In₀.₆₈₇₅Al₀.₁₈₇₅Ga₀.₁₂₅As/SiGe (43.75% Ge) heterojunction on a (001) Si substrate by ML-HSE06 + SOC (remark: this method failed a lab check) -> electron barrier from the first layer into the second 0.11 eV
AlGaAs (31.25% Al)/Al₀.₅₆₂₅Ga₀.₄₃₇₅As₀.₉₃₇₅Sb₀.₀₆₂₅ heterojunction on a (001) GaAs substrate by ML-HSE06 + SOC (remark: this method failed a lab check) -> electron barrier from the first layer into the second 0.06 eV
AlGaP (12.5% Al)/Al₀.₁₈₇₅Ga₀.₈₁₂₅As₀.₁₈₇₅P₀.₈₁₂₅ heterojunction on a (001) GaAs substrate by ML-HSE06 + SOC (remark: this method failed a lab check) -> electron barrier from the first layer into the second 0.07 eV
GaSb/In0.625Al0.125Ga0.25As on InP0.5625Sb0.4375(001) by ML-HSE06 + SOC (remark: this method failed a lab check) -> electron barrier from the first layer into the second -0.70 eV
In₀.₁₈₇₅Al₀.₈₁₂₅As₀.₁₈₇₅Sb₀.₈₁₂₅/In₀.₀₆₂₅Al₀.₄₃₇₅Ga₀.₅Sb heterojunction on a (001) In₀.₈₇₅Al₀.₁₂₅As substrate by ML-HSE06 + SOC (remark: this method failed a lab check) -> electron barrier from the first layer into the second -0.01 eV
CdTe/Hg₀.₅Mg₀.₅S₀.₂₅Te₀.₇₅ heterojunction on a (110) CdTe substrate by ML-HSE06 + SOC (remark: this method failed a lab check) -> electron barrier from the first layer into the second -0.51 eV
CdSe/Hg₀.₄₃₇₅Cd₀.₅₆₂₅S₀.₆₂₅Se₀.₃₇₅ heterojunction on a (001) GaSb substrate by ML-HSE06 + SOC (remark: this method failed a lab check) -> electron barrier from the first layer into the second -0.44 eV
Al0.625Ga0.375As0.4375P0.5625/In0.9375Ga0.0625As on AlAs0.77Sb0.23(110) by ML-HSE06 + SOC (remark: this method failed a lab check) -> electron barrier from the first layer into the second -0.63 eV
InP/In₀.₈₁₂₅Ga₀.₁₈₇₅As₀.₇₅P₀.₂₅ heterojunction on a (110) In₀.₃₇₅Ga₀.₆₂₅As substrate by ML-HSE06 + SOC (remark: this method failed a lab check) -> electron barrier from the first layer into the second -0.28 eV
ZnMgS (25% Zn)/GaAsP (12.5% P) heterojunction on a (110) GaAs substrate by ML-HSE06 + SOC (remark: this method failed a lab check) -> electron barrier from the first layer into the second -0.31 eV
AlAsSb (56.25% Sb)/InAsP (62.5% P) heterojunction on a (001) Al₀.₉₃₇₅Ga₀.₀₆₂₅As substrate by ML-HSE06 + SOC (remark: this method failed a lab check) -> electron barrier from the first layer into the second -0.41 eV
In₀.₆₈₇₅Ga₀.₃₁₂₅As₀.₂₅P₀.₇₅/In₀.₆₂₅Al₀.₃₇₅P₀.₅Sb₀.₅ heterojunction on a (001) InP substrate by ML-HSE06 + SOC (remark: this method failed a lab check) -> electron barrier from the first layer into the second 0.59 eV
HgZnSe (31.25% Hg)/Cd₀.₁₂₅Mg₀.₈₇₅S₀.₄₃₇₅Se₀.₅₆₂₅ heterojunction on a (001) GaAs substrate by ML-HSE06 + SOC (remark: this method failed a lab check) -> electron barrier from the first layer into the second 1.02 eV
In₀.₆₂₅Al₀.₃₇₅P₀.₃₇₅Sb₀.₆₂₅/CdSTe (18.75% Te) heterojunction on a (001) InP substrate by ML-HSE06 + SOC (remark: this method failed a lab check) -> electron barrier from the first layer into the second -0.75 eV
AlAsSb (75% Sb)/AlGaSb (6.25% Al) heterojunction on a (110) InP substrate by ML-HSE06 + SOC (remark: this method failed a lab check) -> electron barrier from the first layer into the second 0.00 eV
AlGaP (81.25% Al)/InAlP (18.75% In) heterojunction on a (001) In₀.₁₂₅Ga₀.₈₇₅P substrate by ML-HSE06 + SOC (remark: this method failed a lab check) -> electron barrier from the first layer into the second 0.01 eV